Calculated results with some random noise added

approximate hybrid DFT (HSE06) predicts that the magnesium-vacancy pair (Mg_Al–V_O) in alpha-Al₂O₃ (space group R3̄c) has a binding energy (energy cost of separating the pair) for Fermi level at the conduction band minimum of -0.21 eV.
approximate hybrid DFT (HSE06) gives the calcium-fluorine pair (Ca_Y–F_O) in cubic Y₂O₃ a binding energy (energy cost of separating the pair) for (Ca_Y-F_O)²⁻ formed from Ca_Y¹⁻ + F_O¹⁻ of -0.43 eV.
approximate hybrid DFT (HSE06) predicts that the carbon-gallium pair (C_O–Ga_In) in cubic In₂O₃ (remark: the host may rearrange around C_O(+4)) has a binding energy (energy cost of separating the pair) for (C_O-Ga_In)³⁺ formed from C_O⁴⁺ + Ga_In⁰ + e⁻ of 1.41 eV.
approximate hybrid DFT (HSE06) gives the magnesium-niobium pair (Mg_Hf–Nb_Hf) in monoclinic HfO₂ a binding energy (energy cost of separating the pair) for (Mg_Hf-Nb_Hf)³⁻ formed from Mg_Hf²⁻ + Nb_Hf¹⁻ of -0.49 eV.